Estimated by a model fitted to DFT

The Be_Al-Be_i complex in θ-Al2O3 (C2/m) was studied in ML-predicted HSE06 (remark: shallow levels aren't counted), where its ε(+1/-1) − E_V equals 5.76 eV.